1. tetragonal Na₈Fr₈Te₇S (P4/nmm, no. 129): ML-HSE06 hybrid DFT predicted band gap 2.4 eV
2. rhombohedral BiLa₃Cs₄S₈ (R-3m, no. 166): ML-HSE06 hybrid DFT predicted band gap 3.2 eV
3. orthorhombic HgC₄N₂H₄Cl₂ (Imma, no. 74): ML-HSE06 hybrid DFT predicted band gap 3.3 eV
4. Ba4Hf3RuO12 (P4/mmm): ML-G0W0 with spin-orbit coupling predicted band gap 1.7 eV
5. monoclinic WBa₂O₂N₂ (P2₁/c, no. 14): ML-HSE06 hybrid DFT predicted band gap 4.0 eV
6. Ca2GaAlO5 (Cmc21): ML-HSE06 hybrid DFT predicted band gap 5.4 eV
7. triclinic AlGaCdSiAs₄ (P-1, no. 2): ML-HSE06+D3 predicted band gap 1.7 eV
8. orthorhombic Al₂Sr₂O₅ (Pbca, no. 61): ML-HSE06 hybrid DFT predicted band gap 5.6 eV
9. tetragonal Ag₅Cu₁₀Te₃Se₂S₅ (I-4m2, no. 119): ML-HSE06 with spin-orbit coupling predicted band gap 0.0 eV
10. orthorhombic GaZnRbAs₂ (Pnma, no. 62): ML-HSE06+D3 predicted band gap 0.8 eV
11. ErOF (Pnma): ML-evGW0 (remark: 4f levels left out) predicted band gap 8.4 eV
12. rhombohedral MgBi₂SiO₆ (R-3, no. 148): ML-HSE06 hybrid DFT predicted band gap 4.0 eV
13. rhombohedral NbAl₂RbO₆ (R-3, no. 148): ML-PBE0 predicted band gap 6.4 eV
14. orthorhombic W₂HfO₅F₂ (Cmme, no. 67): ML-HSE06+D3 predicted band gap 1.9 eV
15. triclinic Pa₂ThSr₅P₈ (P1, no. 1): ML-DD-RSH-CAM with spin-orbit coupling predicted band gap 1.2 eV
16. triclinic KCs₆SiAs₇Se₁₅ (P-1, no. 2): ML-HSE06 hybrid DFT predicted band gap 2.3 eV
17. monoclinic Nb₉TiS₁₂ (C2/m, no. 12): ML-HSE06 hybrid DFT predicted band gap 0.0 eV
18. tetragonal TiSc₄N₄ (I4/m, no. 87): ML-HSE06 hybrid DFT predicted band gap 0.0 eV
19. BaCa3In2O6F2 (P-421m): ML-HSE06 hybrid DFT predicted band gap 3.8 eV
20. Rb2NaCrBr6 (P4): ML-HSE06 hybrid DFT predicted band gap 2.9 eV
21. tetragonal SnHgNa₂Se₄ (I-4, no. 82): ML-DD-RSH-CAM with spin-orbit coupling predicted band gap 2.5 eV
22. monoclinic VAgTl₂Cl₆ (C2/m, no. 12): ML-HSE06 hybrid DFT predicted band gap 2.7 eV
23. CaFe3F8 (Pm-3m): ML-HSE06 hybrid DFT predicted band gap 3.8 eV
24. tetragonal WMg₂AgTe₄ (I-42m, no. 121): ML-HSE06 hybrid DFT predicted band gap 0.5 eV
25. Ag2GeTe2Se (Cmc21): ML-GW (G0W0@HSE06) predicted band gap 0.7 eV
26. trigonal Ca₂SrO₃ (P-3m1, no. 164): an ML model of an optimally tuned hybrid with spin-orbit coupling predicted band gap 6.1 eV
27. rhombohedral BaZn₂As₂O₈ (R-3, no. 148): ML-HSE06 hybrid DFT predicted band gap 4.8 eV
28. monoclinic HfC₂N₆H₁₂F₆ (C2/m, no. 12): ML-HSE06 hybrid DFT predicted band gap 6.8 eV
29. triclinic In₂ZnTe₃Se (P1, no. 1): ML-HSE06 hybrid DFT predicted band gap 1.6 eV
30. monoclinic Tl₆S₇ (P2₁/m, no. 11): ML-HSE06 with spin-orbit coupling predicted band gap 0.8 eV
31. Ba2InSbTe2 (Pnma): ML-HSE06 hybrid DFT predicted band gap 0.9 eV
32. Be6ZnC2N2 (R-3m): ML-HSE06 hybrid DFT predicted band gap 2.4 eV